Machine-learning estimates, not calculations

ML-predicted HSE06 run on baddeleyite-type HfO2, one N atom in an interstitial position and the Al-on-Hf substitution on neighbouring sites finished: E_B (neutral) = 3.05 eV
ML-HSE06 run on 4H-SiC (P63mc), one P atom in place of a host Si atom paired with the C monovacancy at nearest-neighbour distance finished: binding energy for E_F pinned at the conduction band's bottom = 2.44 eV
estimated HSE06 run on diamond cubic Si (Fd-3m), palladium at a silicon site paired with a Fe_i interstitial finished: binding energy (positive if they attract) (Pd_Si(0) + Fe_i(0) → Pd_Si–Fe_i(0)) = 0.98 eV
estimated HSE06 run on bixbyite In2O3 (Ia-3), C occupying one O site directly beside the Cu interstitial finished: energy released by the reaction C_O(+4) + Cu_i(+1) → C_O–Cu_i(+5) = -1.1 eV
ML-HSE06 run on wurtzite GaN, nearest-neighbor pair of an extra, interstitial potassium atom and manganese at a gallium site finished: complex binding energy for total charge +2 = -0.14 eV
estimated HSE06 run on α-Al2O3, complex of a Se atom occupying an O site and a N_i interstitial finished: binding energy (positive if they attract) (between neutral defects) = 0.14 eV
ML-estimated HSE06 run on c-BN, Nb-on-B substitution and a single Cd atom replacing B on neighbouring sites finished: neutral binding energy = 3.76 eV
ML-predicted HSE06 run on crystalline InGaZnO4, with Ga and Zn ordered in rows, interstitial Na directly beside the Te-on-O substitution finished: pair binding energy (Te_O(0) + Na_i(+1) → Te_O–Na_i(+1)) = 0.27 eV
ML-HSE06 run on diamond, substitutional Zn on the C site and an extra O atom between lattice sites side by side finished: binding energy for E_F pinned at mid-gap = 2.13 eV
ML-estimated HSE06 run on beta-Ga2O3 (C2/m), Nb on Ga's site next to interstitial O finished: association energy for Nb_Ga(+2) + O_i(0) → Nb_Ga–O_i(+2) = 0.36 eV
surrogate HSE06 run on zinc-blende InP, Ga on the P sublattice in the first coordination shell of one Ga atom in place of a host P atom finished: Fermi-level-dependent binding energy at the conduction band's bottom = -0.23 eV
surrogate HSE06 run on zincite (ZnO), interstitial Zn paired with an extra, interstitial Zn atom finished: binding energy of the complex formed via Zn_i(+2) + Zn_i(+2) → Zn_i–Zn_i(+4) = -1.61 eV
ML-estimated HSE06 run on rock-salt MgO, substitutional In on the Mg site next to the H_i defect finished: complex binding energy, In_Mg(+1) + H_i(+1) → In_Mg–H_i(+2) = -0.49 eV
ML-estimated HSE06 run on HfZrO4 (Pc), beryllium at a zirconium site next to tungsten on the zirconium site, an ordered alloy finished: pair binding energy at total charge -2 = 0.17 eV
surrogate HSE06 run on wurtzite AlN, one Zn atom in place of a host Al atom adjacent to Si occupying one Al site finished: binding energy for Si_Al(+1) + Zn_Al(-1) → Si_Al–Zn_Al(0) = 0.64 eV
estimated HSE06 run on α-quartz SiO2, 1NN complex of a single Cu interstitial with the O monovacancy finished: pair binding energy (v_O(+2) + Cu_i(+1) → v_O–Cu_i(+3)) = -1.45 eV
surrogate HSE06 run on β-Si3N4, complex of the Fe_i defect and P at a site normally held by Si at nearest-neighbour separation finished: binding energy (positive if they attract) (Fermi level at the valence band's top) = -1.25 eV
ML-predicted HSE06 run on monoclinic ZrO2, first-neighbour pair formed by F at a site normally held by O and the In_Zr substitutional defect finished: association energy for F_O(0) + In_Zr(-1) + e⁻ → F_O–In_Zr(-2) = 0.75 eV
ML-estimated HSE06 run on tetragonal SrTiO3, Zn_Ti-Cr_i complex finished: binding energy (positive if they attract) (Fermi level at the conduction band's bottom) = 0.29 eV
ML-predicted HSE06 run on romarchite (SnO), interstitial Be directly beside the S-on-O substitution finished: binding energy for E_F pinned at the valence band's top = 0.12 eV
ML-estimated HSE06 run on Si2N2O (Cmc21), nearest-neighbor pair of an O_N substitution and a Nb_Si substitution finished: stabilization energy of the pair in Nb_Si(+1) + O_N(+1) → Nb_Si–O_N(+2) = -0.51 eV
ML-predicted HSE06 run on cubic Y2O3 (Ia-3), Hf-on-Y substitution paired with the B_Y substitutional defect at nearest-neighbour distance finished: binding energy (positive if they attract) (B_Y(+1) + Hf_Y(+1) → B_Y–Hf_Y(+2)) = 0.11 eV
surrogate HSE06 run on rutile TiO2, vanadium interstitial next to magnesium at the titanium position finished: pair binding energy (positive = bound) for neutral pair from neutral constituents = 5.42 eV
estimated HSE06 run on 2H-WS2 (P63/mmc), F_S-Hf_W complex finished: binding energy (positive if they attract) (Fermi level at mid-gap) = 1.8 eV